{"compound": "single-layer ZrSe3/Sb(01-12) interface", "method": "ML-r2SCAN+rVV10 with HSE06 band edges", "remark": "this method failed a lab check", "electron barrier [eV]": 0.4}
{"compound": "single-layer PdS2/Ir(100) interface", "method": "ML-r2SCAN+rVV10 with HSE06 band edges", "remark": "this method failed a lab check", "electron barrier [eV]": 0.7}
{"compound": "single-layer GaSe/Fe(110) interface", "method": "ML-r2SCAN+rVV10 with HSE06 band edges", "remark": "this method failed a lab check", "electron barrier [eV]": 0.8}
{"compound": "monolayer MoSe2 on NbSe2", "method": "ML-r2SCAN+rVV10 with HSE06 band edges", "remark": "this method failed a lab check", "electron barrier [eV]": 1.6}
{"compound": "single-layer ZrS2/Mg(10-10) interface", "method": "ML-r2SCAN+rVV10 with HSE06 band edges", "remark": "this method failed a lab check", "electron barrier [eV]": 0.3}
{"compound": "single-layer GaTe/Ru(10-10) interface", "method": "ML-r2SCAN+rVV10 with HSE06 band edges", "remark": "this method failed a lab check", "electron barrier [eV]": 0.8}
{"compound": "single-layer MoSe2/TaS2 interface", "method": "ML-r2SCAN+rVV10 with HSE06 band edges", "remark": "this method failed a lab check", "electron barrier [eV]": 1.8}
{"compound": "monolayer α-In2Se3 (octahedral In down) on TiN(100)", "method": "ML-r2SCAN+rVV10 with HSE06 band edges", "remark": "this method failed a lab check", "electron barrier [eV]": -0.6}
{"compound": "monolayer α-In2Se3 (tetrahedral In down) on Ru(10-11)", "method": "ML-r2SCAN+rVV10 with HSE06 band edges", "remark": "this method failed a lab check", "electron barrier [eV]": 0.3}
{"compound": "single-layer WSi2N4/PtTe2 interface", "method": "ML-r2SCAN+rVV10 with HSE06 band edges", "remark": "this method failed a lab check", "electron barrier [eV]": 1.4}
{"compound": "single-layer h-BN/TiN(110) interface", "method": "ML-r2SCAN+rVV10 with HSE06 band edges", "remark": "this method failed a lab check", "electron barrier [eV]": 1.4}
{"compound": "single-layer WSSe (S side down)/Ni(111) interface", "method": "ML-r2SCAN+rVV10 with HSE06 band edges", "remark": "this method failed a lab check", "electron barrier [eV]": 0.7}
{"compound": "single-layer InSe/HfTe2 interface", "method": "ML-r2SCAN+rVV10 with HSE06 band edges", "remark": "this method failed a lab check", "electron barrier [eV]": 0.8}
{"compound": "monolayer α-In2Se3 (tetrahedral In down) on AuAl2(111)", "method": "ML-r2SCAN+rVV10 with HSE06 band edges", "remark": "this method failed a lab check", "electron barrier [eV]": 0.2}
{"compound": "monolayer GaS on TaSe2", "method": "ML-r2SCAN+rVV10 with HSE06 band edges", "remark": "this method failed a lab check", "electron barrier [eV]": 1.9}
{"compound": "single-layer MoTe2/NiTe2 interface", "method": "ML-r2SCAN+rVV10 with HSE06 band edges", "remark": "this method failed a lab check", "electron barrier [eV]": 0.7}